Output of a DFT surrogate for materials that may not exist (not first-principles results).

* La2Pd2Ga (space group C2/c): ML-r²SCAN intensity reflection coefficient at 450 nm 44.4 %
* Cr₂MoSb (chromium molybdenum antimonide) (space group Fm3̄m): ML-r²SCAN intensity reflection coefficient at 450 nm 56.6 %
* Cu5Sb4Zn2 (space group P2/m): ML-r²SCAN intensity reflection coefficient at 450 nm 58.9 %
* LuFe₄Sc intermetallic (space group P3̄1m): ML-r²SCAN intensity reflection coefficient at 450 nm 51.6 %
* Zn₂Au₃Sn intermetallic (space group Pmm2): ML-r²SCAN intensity reflection coefficient at 450 nm 71.7 %
* VIr3Al2 (space group P4mm): ML-r²SCAN intensity reflection coefficient at 450 nm 50.7 %
* ScRu2Si2 (space group I4/mmm): ML-r²SCAN intensity reflection coefficient at 450 nm 43.7 %
* Al₅Pd₄Zn intermetallic (space group P4/mmm): ML-r²SCAN intensity reflection coefficient at 450 nm 56.4 %
* V₁₀Mo₆IrRu₆Rh (space group I4̄m2): ML-r²SCAN intensity reflection coefficient at 450 nm 63.3 %
* MgAu₂GaGe (magnesium gold gallium germanide) (space group P4/nmm): ML-r²SCAN intensity reflection coefficient at 450 nm 60.5 %
* MgAgAu₂Cu intermetallic (space group P2₁/m): ML-r²SCAN intensity reflection coefficient at 450 nm 59.4 %
* Mn8Co (space group I4/mmm): ML-r²SCAN intensity reflection coefficient at 450 nm 47.1 %
* Zr₁₈Ti₇Bi₉Sb (zirconium titanium bismuth antimonide) (space group F4̄3m): ML-r²SCAN intensity reflection coefficient at 450 nm 48.7 %
* CaAuRu intermetallic (space group P6₃/mmc): ML-r²SCAN intensity reflection coefficient at 450 nm 55.5 %
* V5MoGeSi (space group Pmm2): ML-r²SCAN intensity reflection coefficient at 450 nm 57.2 %
* MgPdIr4Ga2 (space group P4/mmm): ML-r²SCAN intensity reflection coefficient at 450 nm 53.1 %
* La₇Co₉ intermetallic (space group P6̄m2): ML-r²SCAN intensity reflection coefficient at 450 nm 57.1 %
* Mg₄Al₈Cu₂AsPd₆ (space group P4/mmm): ML-r2SCAN+rVV10 intensity reflection coefficient at 450 nm 58.0 %
* Cu₆AgGa intermetallic (space group P6̄m2): ML-r²SCAN intensity reflection coefficient at 450 nm 60.7 %
* La₃ScHf₂P₆ (lanthanum scandium hafnium phosphide) (space group C2/m): ML-r²SCAN intensity reflection coefficient at 450 nm 37.5 %
* RhTa₃As₆ (rhodium tantalum arsenide) (space group P6₃22): ML-r²SCAN intensity reflection coefficient at 450 nm 46.8 %
* BaAuGa intermetallic (space group P6̄m2): ML-r²SCAN intensity reflection coefficient at 450 nm 50.8 %
* Ba₂AuMn₇ intermetallic (space group P4̄m2): ML-r²SCAN intensity reflection coefficient at 450 nm 44.6 %
* Au3Ni (space group I4/mmm): ML-r²SCAN intensity reflection coefficient at 450 nm 56.3 %